{"compound": "TiO2", "space_group": "I41/amd", "system": "interstitial Ca", "method": "an ML model of the study of a defect (r²SCAN, against HSE06's band edges)", "remark": "further charges may be stable", "defect formation energy at mid-gap under the most favorable growth conditions [eV]": -0.96}
{"compound": "orthorhombic lithium indium disulfide", "method": "ML-DFT-r2SCAN", "εs": 7.5}
{"compound": "MgAg2SnC3O10", "space_group": "P-1", "method": "ML-DFT-HSE06", "optical dielectric constant": 3.05}
{"compound": "LaSc0.25In0.75O3/Sr0.5Pb0.5ZrO3 on SrTiO3(001)", "method": "an ML model of a dielectric-dependent hybrid + spin-orbit coupling", "remark": "this method failed a lab check", "barrier height for electrons going from LaSc₀.₂₅In₀.₇₅O₃ to Sr₀.₅Pb₀.₅ZrO₃ [eV]": -0.91}
{"compound": "1L-arsenene on a Cu(100) electrode", "method": "ML-r²SCAN+rVV10", "unrelaxed separation energy per unit area [J/m^2]": 1.23}
{"compound": "hexagonal C₃GeTa₄(101̄0) surface", "space_group": "P6₃/mmc", "method": "an ML model of the study of adsorption in HSE06 (starting from r²SCAN+rVV10's structures)", "adsorption energy E_ads of H at the HSE06 level [eV]": -0.33}
{"compound": "GeSiB", "space_group": "Cmcm", "system": "(101) surface", "method": "ML-DFT-r2SCAN", "electron work function [eV]": 4.73}
{"compound": "tetragonal As₂Nb₂Rb₂S₁₁", "space_group": "I4/mmm", "method": "ML-r²SCAN+rVV10", "effective hole mass [m0]": 2.85}
{"compound": "rhombohedral AlFe₅Si₃V", "space_group": "R3m", "method": "ML-DFT-r2SCAN", "effective hole mass [m0]": 1.17}
{"compound": "cubic Co₂NP₄", "space_group": "Fd3̄m", "method": "ML-DFT-r2SCAN", "bulk elastic modulus [GPa]": 189}
{"compound": "melt-quenched amorphous 55SiO₂-45ZnO (mol%)", "method": "ML-DFT-r2SCAN", "remark": "a learned potential made the glass", "low-frequency dielectric constant": 6.88}
{"compound": "amorphous Si75B25 oxynitride with 40% N", "method": "ML-DFT-r2SCAN", "remark": "a learned potential made the glass", "low-frequency dielectric constant": 5.11}
{"compound": "1L-WS₂ on a Hf(0001) electrode", "method": "ML-r²SCAN+rVV10", "unrelaxed separation energy per unit area [J/m^2]": 2.57}
{"compound": "InP(110) covered by YScO₃(100), coincidence cell 2", "method": "ML-r²SCAN+rVV10", "remark": "this method failed a lab check", "work of separation [J/m^2]": 1.02}
{"compound": "TaAs(001) on a cubic ZnS(100) substrate", "method": "ML-r²SCAN+rVV10 with HSE06 band edges", "remark": "this method failed a lab check", "electron injection barrier [eV]": 1.74}
{"compound": "monoclinic Ag₂PaS₆Y₂", "space_group": "C2/m", "method": "ML-DFT-r2SCAN", "enthalpy of formation [eV/atom]": -1.62}